Neural-network predictions for possibly hypothetical materials (not simulated directly).

crystal  symmetry  functional  unscreened plasma energy of free electrons [eV]
HfCuRh  P4/nmm, #129  ML-r2SCAN  3.83
La2Cu3Zn5  P-4m2, #115  ML-r2SCAN  4.34
Ca4YNb3Cr8  R-3m  ML-r2SCAN  2.18
Mg2GeGa8  P4/mmm, #123  ML-r2SCAN  7.92
HfPt2Zn  I4/mmm, #139  ML-r2SCAN  2.26
ScInGe6  P4/mmm, #123  ML-r2SCAN  6.35
Y6Mg3Sc2Ga9Ru4  P3m1, #156  ML-r2SCAN  2.35
Li3YPt2  C2/m, #12  ML-r2SCAN  3.49